Estimated by a model fitted to DFT

3C-SiC (F-43m), nearest-neighbour pair of the Au_C substitutional defect and one N atom in an interstitial position by ML-estimated HSE06 (remark: shallow levels aren't counted) -> ε(-1/-2) referenced to the valence band edge 1.99 eV
monoclinic HfO2, In_Hf-O_i complex by ML-estimated HSE06 -> binding energy (Fermi level at the conduction band's bottom) -0.25 eV
zinc-blende GaAs, complex of substitutional Ba on the Ga site and one H atom in an interstitial position at nearest-neighbour separation by ML-estimated HSE06 -> energy gain upon Ba_Ga(-1) + H_i(+1) → Ba_Ga–H_i(0) 0.93 eV
Al2O3 (R-3c), migration of interstitial W, corundum, charge +4 by ML-estimated r2SCAN -> activation energy for migration 4.14 eV
hexagonal GaN, H interstitial beside Mo replacing a Ga atom by estimated HSE06 (remark: shallow levels aren't counted) -> +3/+2 ionization level above the VBM 0.83 eV
HfZrO4 (Pc), Ge on Hf's site next to a vacancy of Hf, an ordered alloy by ML-HSE06 (remark: shallow levels aren't counted) -> (-1/-2) level measured from the valence band maximum 1.8 eV
β-Ga2O3 (C2/m), complex of one S atom in place of a host O atom and a single Si atom replacing O at nearest-neighbour separation by ML-estimated HSE06 (remark: shallow levels aren't counted) -> thermodynamic +6/+4 level above the valence band 1.03 eV
litharge-type SnO, one As atom in place of a host O atom paired with C occupying one Sn site at nearest-neighbour distance by ML-HSE06 -> binding energy (positive if they attract) (As_O(-1) + C_Sn(0) → As_O–C_Sn(-1)) 1.1 eV
β-Si3N4, Li on the Si site next to Mn replacing a Si atom by ML-estimated HSE06 -> binding energy associated with Li_Si(-2) + Mn_Si(0) → Li_Si–Mn_Si(-2) 1.24 eV
wurtzite ZnO, Zr on the Zn site paired with a Zn vacancy, q = 0 by surrogate r2SCAN -> hopping barrier for long-range diffusion 1.49 eV
zinc-blende InP, single Cl atom replacing P adjacent to the C interstitial by estimated HSE06 -> complex binding energy with E_F at the conduction band's bottom 1.37 eV